Output of a DFT surrogate for real and hypothetical materials.

## Th2Co3PbO8 (thorium cobalt lead oxide) in C222, at 300 K
ML-r2SCAN results
lattice thermal conductivity κ_l in the absence of isotopic disorder: 2.28 W m⁻¹ K⁻¹

## K2 Li1 O4 P1 in P2_12_12_1, temperature: 300
ML-r2SCAN results
direction-averaged phonon thermal conductivity of the isotopically pure crystal at 300 K from the Boltzmann transport equation with r2SCAN: 0.92 W m⁻¹ K⁻¹